Surrogate-model predictions

tetragonal BaTe2(101)/CaFe2O4-type SrY2O4(100) interface by estimated r²SCAN+rVV10 -> work of separation (WoS) 0.91 J m⁻²
P213 FeSi(110) on P42/mnm CoF2(101) by estimated r²SCAN+rVV10 -> work of separation (WoS) 0.99 J m⁻²
tetragonal MoO2(101)/cubic Cu3Au(110) interface by estimated r²SCAN+rVV10 -> work of separation (WoS) 1.86 J m⁻²
Ti(0001)/NaF(110) interface by estimated r²SCAN+rVV10 (remark: this method failed a lab check: a work of adhesion's change between two substrates) -> interfacial cleavage energy 1.41 J m⁻²
hexagonal WC(11-20)/orthorhombic RuP2(010) interface by estimated r²SCAN+rVV10 (remark: this method failed a lab check: work of separation) -> work of separation (WoS) 4.19 J m⁻²
Pd(111) on HfGeO4(001) (scheelite structure) by estimated r²SCAN+rVV10 (remark: this method failed a lab check: a work of adhesion's change between two substrates) -> interfacial cleavage energy 1.08 J m⁻²
hexagonal Re(0001)/orthorhombic FeSe2(001) interface by estimated r²SCAN+rVV10 (remark: this method failed a lab check: work of separation) -> work of separation (WoS) 3.28 J m⁻²
P63/mmc Ta4AlC3(0001) on Cmcm KCuO2(110) by estimated r²SCAN+rVV10 (remark: this method failed a lab check: work of separation) -> work of separation (WoS) 2.46 J m⁻²